# ML estimates for materials that may not exist

We ran ML-r²SCAN+rVV10 with HSE06 band edges on a La dopant on a Sr site (LaSr) in strontium monotelluride (SrTe) in Fm3̄m (remark: further charges may be stable) and found that its transition level above valence band (+1/0) is 2.40 eV.
We ran ML-r²SCAN with HSE06 band edges on interstitial Ge in ZnGeO3 in R3c (remark: further charges may be stable) and found that its transition level above valence band (+1/0) is 3.59 eV.
When Zn on O's site in La2Si2O7 in C2/m is calculated with ML-r²SCAN with HSE06 band edges (remark: further charges may be stable), the transition level above valence band (+1/0) is 3.88 eV.
We ran ML-PBE0 on S on O's site in SiO2 in P3221 (remark: further charges may be stable) and found that its transition level above valence band (+1/0) is 1.89 eV.
We ran ML-DD-RSH-CAM on a vacant C site (VC) in C₁₆H₁₉OP in P2₁ (remark: further charges may be stable) and found that its transition level above valence band (+1/0) is 1.09 eV.
When In on O's site in Ac6LaIn3O15 in Cmcm is calculated with ML-r²SCAN with HSE06 band edges (remark: further charges may be stable), the transition level above valence band (+1/0) is 3.07 eV.
We ran ML-r²SCAN with HSE06 band edges on P on As's site in PO(AsO4) in P212121 (remark: further charges may be stable) and found that its transition level above valence band (+1/0) is 0.84 eV.
We ran ML-DD-RSH-CAM on a Fe dopant on a Mg site (FeMg) in AgMgInSe₃ in Cm (remark: further charges may be stable) and found that its transition level above valence band (+1/0) is 0.53 eV.